Estimated by a model fitted to DFT

| Compound | Theory | Remark | Work of separation per unit area [J m-2] |
|---|---|---|---|
| cubic Na₂S(110) on cubic CsPbBr₃(110) | ML-predicted r2SCAN+rVV10 | - | 0.5 |
| R-3m Y2C(10-14) on P6/mmm LaZn5(10-10) | ML-predicted r2SCAN+rVV10 | - | 2.2 |
| Fm-3m NbN(100) on Pa-3 CuS2(100) | ML-predicted r2SCAN+rVV10 | - | 1.8 |
| trigonal MgAl₂C₂(101̄1) on hexagonal GaN(101̄0) | ML-predicted r2SCAN+rVV10 | - | 1.6 |
| tetragonal LaOCl(001) on cubic CoO(100) | ML-predicted r2SCAN+rVV10 | - | 0.5 |
| delafossite PtCoO₂(0001) on trigonal GeO₂(101̄1) | ML-predicted r2SCAN+rVV10 | this method failed a lab check: work of separation | 3.9 |
| hexagonal VB₂(101̄2) on cubic V₃Si(100) | ML-predicted r2SCAN+rVV10 | - | 4.5 |
| cubic TmAu(100) on orthorhombic Sr₃GeO(010) | ML-predicted r2SCAN+rVV10 | this method failed a lab check: work of separation | 1.7 |
| γ′-Cu₃Al(100) on rhombohedral Fe₂O₃(0001) | ML-predicted r2SCAN+rVV10 | this method failed a lab check: work of separation | 2.3 |
| hexagonal YCu₅(0001) on tetragonal Ta₃B₂(110) | ML-predicted r2SCAN+rVV10 | - | 3.9 |
| hcp Lu(101̄1) on cubic AgBr(111) | ML-predicted r2SCAN+rVV10 | this method failed a lab check: work of separation | 2.5 |
| hexagonal NbAu₂(101̄1) on C15 LuIr₂(100) | ML-predicted r2SCAN+rVV10 | - | 3.7 |
| tetragonal CoGa₃(001) on trigonal Ag₂F(011̄1) | ML-predicted r2SCAN+rVV10 | - | 1.9 |
| cubic MgAg(100) on ferroelectric orthorhombic HfO₂(100) | ML-predicted r2SCAN+rVV10 | this method failed a lab check: work of separation | 1.2 |
| I4/mcm Ta5Si3(110) on C2/m NbTe2(20-1) | ML-predicted r2SCAN+rVV10 | - | 2 |
| cubic RuAl(100) on monoclinic LuNbO₄(110) | ML-predicted r2SCAN+rVV10 | this method failed a lab check: work of separation | 1.7 |